Surrogate-model predictions

cubic Sc2O3 in Ia-3, Ga in place of one Sc atom paired with a Zr atom occupying a Sc site / ML-estimated HSE06 (remark: shallow levels aren't counted) / +1/-1 charge-state transition energy above the VBM 4.99 eV
monoclinic HfO2, nearest-neighbour configuration of Y on the Hf sublattice and interstitial Co / estimated HSE06 (remark: shallow levels aren't counted) / thermodynamic charge transition level (0/-1) from the valence band 4.3 eV
germanium, Be at an interstitial site directly beside the Cu_i defect / estimated HSE06 / binding energy of the neutral pair 0.62 eV
α-quartz SiO2, nearest-neighbour pair of a vacant Si site and the Y-on-Si substitution / estimated HSE06 / binding energy for all-neutral constituents 3.55 eV
4H-SiC, nearest-neighbour pair of a single I atom replacing C and a vacancy on the Si sublattice / ML-estimated HSE06 (remark: shallow levels aren't counted) / ε(+1/0) above the valence band maximum 1.75 eV
silicon, 1NN complex of a single Te atom replacing Si with an extra Cu atom between lattice sites / ML-HSE06 (remark: shallow levels aren't counted) / energy of the +1/0 transition above the valence band top 1.01 eV
zinc-blende GaAs, W_Ga-As_i pair / ML-predicted HSE06 / binding energy (positive if they attract) (W_Ga(0) + As_i(-1) → W_Ga–As_i(-1)) 1.26 eV
ZrO2 in P21/c, Sb_Zr-V_Zr pair in charge state -3, monoclinic / ML-r2SCAN / diffusion barrier 2.76 eV
wurtzite ZnO in P63mc, zinc vacancy paired with a beryllium atom at an interstitial site / surrogate HSE06 / binding energy (positive if they attract) (between neutral defects) 7.38 eV
wurtzite GaN in P63mc, Se_N-Se_N pair / surrogate HSE06 / binding energy, neutral complex from neutral partners -0.44 eV
wurtzite BeO, K on Be's site next to interstitial Cr / ML-estimated HSE06 / charge-conserving binding energy for K_Be(-1) + Cr_i(-1) → K_Be–Cr_i(-2) 0.06 eV
bixbyite In2O3, Mg atom occupying an In site next to a K_i interstitial / ML-estimated HSE06 / binding energy (positive if they attract) (Fermi level at the host's own trapped hole's level) 0.09 eV